However they are worded, all statements below give machine-learned estimates of the named method's results, not calculations or measurements. Some random noise has been added.

The short answer is that the ML-predicted DFT-r2SCAN relaxed work of separation (cost per unit area of detaching the film, with the impurity on the more favourable face) for the Au(111)/TiSi$_2$(010) (C49 structure) interface after the addition of 0.67 ML of sulfur (remark: not checked against measurements) is 0.06 J/m2.
ML-predicted DFT-HSE06 association energy for neutral pair from neutral constituents (positive = bound) for a cadmium dopant on a germanium site adjacent to interstitial platinum (Cd_Ge–Pt_i) in zinc-blende Si0.5Ge0.5 (#216, ordered alloy phase): 2.02 eV.
The defect binding energy (pair and separate parts all uncharged, positive means bound) that ML-predicted DFT-HSE06 assigns to the nearest-neighbour pair of palladium at a site normally held by W and an empty W lattice site in ML WSe$_2$ is 1.14 eV.
Checked the ML-predicted r2SCAN+rVV10 work of adhesion (energy per area to part the interface into relaxed surfaces, leaving the impurity where the energy is lower) for Ta(110) on C-terminated Ti$_3$AlC(111) (antiperovskite structure) with an amount of oxygen equivalent to 0.17 ML trapped beneath the film (remark: this method has passed no lab check, and failed one on pairs that react) and got 4.72 J/m2.
With ML-predicted DFT-r2SCAN, the minimum segregation energy (interface minus semiconductor interior, at the most favourable site) for the carbon-on-Si substitution located at the SiGe(100)/Ni$_3$Ge boundary (remark: an idealized interface) is -0.6 eV.
